These calculated values have been blurred a little, so none is exact

| Compound | Symmetry | Case | Functional | Remark | Result |
|---|---|---|---|---|---|
| O1 Zn1 | - | substitutional N on the O site neighboring substitutional S on the O site | approximate HSE06 hybrid DFT | N_O–S_O can rearrange into a lower defect | E_CBM - E(0/1−) 1.06 eV |
| bixbyite In2O3 | - | H in an interstitial position neighboring H in an interstitial position | approximate HSE06 hybrid DFT | - | binding energy (H_i¹⁺ + H_i¹⁺ -> (H_i–H_i)²⁺, positive if bound) -0.03 eV |
| monoclinic Ga2O3 | - | substitutional S on the O site neighboring substitutional Si on the Ga site | approximate HSE06 hybrid DFT | S_O–Si_Ga(+5) has rearranged away from the named sites; S_O–Si_Ga(+5) may not be converged; the host may rearrange around S_O–Si_Ga(+5); S_O(+4) may not be converged; the host may rearrange around S_O(+4) | binding energy (S_O⁴⁺ + Si_Ga¹⁺ -> (S_O–Si_Ga)⁵⁺, positive if bound) -1.44 eV |
| Si | - | substitutional Zn neighboring Ni in an interstitial position | approximate HSE06 hybrid DFT | - | binding energy (Zn_Si⁰ + Ni_i⁰ -> (Zn_Si–Ni_i)⁰, positive if bound) 0.64 eV |
| h-BN | - | substitutional Mg on the B site neighboring substitutional Si on the B site | approximate HSE06 hybrid DFT | the host may rearrange around Mg_B–Si_B(-1) | E(0/1−) - E_VBM 4.34 eV |
| zinc-blende Si0.5Ge0.5 | - | substitutional P on the Ge site neighboring O in an interstitial position, alloy with ordered site occupancy | approximate HSE06 hybrid DFT | - | E_CBM - E(1+/1−) 0.45 eV |
| HfZrO4 | Pc | Mg on Hf's site next to Y on Zr's site, an ordered alloy | approximate HSE06 hybrid DFT | the host may rearrange around Mg_Hf–Y_Zr(0); the host may rearrange around Mg_Hf(0) | binding energy (neutral defects, positive if bound) 0.51 eV |
| monoclinic HfO2 | - | substitutional F on the O site neighboring substitutional Zr on the Hf site | approximate HSE06 hybrid DFT | - | binding energy (Fermi level at the host's own trapped hole's level, positive if bound) 0.15 eV |